Q: What does ML-r²SCAN give for Ca5SrPd4 in C2/m?
A: The predicted band gap is 0.00 eV.

Task: estimate the ML model of a dielectric-dependent hybrid with spin–orbit coupling result for the NaNbO<sub>3</sub>–LaAlO<sub>3</sub> heterointerface, strained to SrTiO<sub>3</sub> (001) (remark: this method failed a lab check).
Answer: hole barrier from the first layer into the second -0.10 eV

Task: estimate the ML-r2SCAN+D4 result for Mg(NO<sub>3</sub>)<sub>2</sub>·2H<sub>2</sub>O in P2<sub>1</sub>/c, #14.
Answer: shear modulus 15.5 GPa

Q: What does ML-r²SCAN give for La4Rh3Pd in Pmm2?
A: The plasma frequency is 3.78 eV.

Q: What does ML-GGA-PBEsol give for Ga<sub>2</sub>Zr<sub>5</sub>Si<sub>2</sub> in Cmce, #64?
A: The predicted band gap is 0.00 eV.

Task: estimate the ML-DD-RSH-CAM result for substitutional Cr on the Zn site (Cr<sub>Zn</sub>) in ZnMg<sub>2</sub>P<sub>2</sub> in P3m1, #156 (remark: further charges may be stable).
Answer: transition level above valence band (0/-1) 0.90 eV

Q: What does ML-r2SCAN+rVV10 with HSE06 band edges give for bcc Mo(110) on top of orthorhombic InGaN<sub>2</sub>(010) [wurtzite (10-10)] (remark: this method failed a lab check)?
A: The electron barrier is -0.16 eV.

Task: estimate the ML-PBE0 result for C<sub>4</sub>H<sub>10</sub>ONBr in Pm, #6.
Answer: electronic permittivity 2.41